formula	functional	density [g/cm³]
a-Si0.59La0.26Al0.15O1.79	an ML model of a learned potential	3.46